Surrogate-model predictions

* Pnnm RuAs2(010) on Fddd Ag2SeO4(001): estimated r2SCAN+rVV10 work of separation 1.47 J/m²
* Ta2B (211) on a FeAl6 (001) substrate: estimated r2SCAN+rVV10 work of separation 3.95 J/m²
* Pm-3m NbIr3(110) on P42/mnm MoO2(101): estimated r2SCAN+rVV10 work of separation 3.29 J/m²
* Mg (0001) deposited on KTaO3 (110) (cubic perovskite structure): estimated r2SCAN+rVV10 (remark: this method failed a lab check: a work of adhesion's change between two substrates) work of separation 0.96 J/m²
* Fm-3m Pb(110) on Pnma MoO3(100): estimated r2SCAN+rVV10 (remark: this method failed a lab check: work of separation) work of separation 0.58 J/m²
* P-6m2 NbN(10-11) on Fm-3m PbSe(111): estimated r2SCAN+rVV10 (remark: this method failed a lab check: work of separation) work of separation 2.04 J/m²
* fcc Co (100) on a Rb2TeCl6 (110) substrate: estimated r2SCAN+rVV10 (remark: this method failed a lab check: work of separation) work of separation 0.69 J/m²
* Ta (110) deposited on AlPO4 (10−12) (berlinite structure): estimated r2SCAN+rVV10 (remark: this method failed a lab check: a work of adhesion's change between two substrates) work of separation 1.76 J/m²
* Mo3Ge (100) on an Os (0001) substrate: estimated r2SCAN+rVV10 work of separation 4.7 J/m²
* Re (0001) deposited on Co-ended CoSi (111) (FeSi structure): estimated r2SCAN+rVV10 (remark: this method has passed no lab check, and failed one on pairs that react) work of separation 4.2 J/m²
* YAg (111) on a ZnSiO3 (100) substrate: estimated r2SCAN+rVV10 (remark: this method failed a lab check: work of separation) work of separation 3.23 J/m²
* HfSi (001) on a PtSi (011) substrate: estimated r2SCAN+rVV10 work of separation 2.33 J/m²
* YPt3 (100) on a Ba2ZrO4 (110) substrate: estimated r2SCAN+rVV10 (remark: this method failed a lab check: work of separation) work of separation 1.4 J/m²
* I4/mmm Pt2Si(112) on P6/mmm VB2(10-11): estimated r2SCAN+rVV10 work of separation 2.88 J/m²
* ZrIr3 (111) on an YB2 (10-11) substrate: estimated r2SCAN+rVV10 work of separation 3.9 J/m²
* Cu (111) deposited on VC (110) (rock salt structure): estimated r2SCAN+rVV10 (remark: this method has passed no lab check, and failed one on pairs that react) work of separation 3.71 J/m²
* Zr2InN (0001) on an Ag2F (01-11) substrate: estimated r2SCAN+rVV10 work of separation 3.66 J/m²
* ZrB2 (11-20) on a Ti5Te4 (110) substrate: estimated r2SCAN+rVV10 work of separation 1.86 J/m²
* Mg(0001) on CaO(001) (rock salt structure): estimated r2SCAN+rVV10 (remark: this method failed a lab check: a work of adhesion's change between two substrates) work of separation 0.47 J/m²
* ThRh3 (100) on a ZrS (001) substrate: estimated r2SCAN+rVV10 work of separation 2.61 J/m²
* YZn (110) on a ZrN (100) substrate: estimated r2SCAN+rVV10 work of separation 1.99 J/m²
* Ba2SnO4 (001) on a cubic CdS (100) substrate: estimated r2SCAN+rVV10 work of separation 0.83 J/m²
* Te2O5 (001) on a ZnPtF6 (01-12) substrate: estimated r2SCAN+rVV10 work of separation 1.02 J/m²
* Ag2F (01-11) on a HfH2 (101) substrate: estimated r2SCAN+rVV10 work of separation 2.25 J/m²